| Crystal | Method | Remark | Work of separation [J/m²] |
|---|---|---|---|
| film of InSb(111)A [F-43m] on TeO2(110) [P41212] | ML-r2SCAN+rVV10 | this method failed a lab check | 0.77 |